| Crystal | Symmetry | Method | Hole mass [m_e] |
|---|---|---|---|
| C15H12W2O | #2 | ML-r²SCAN+rVV10 | 13.2 |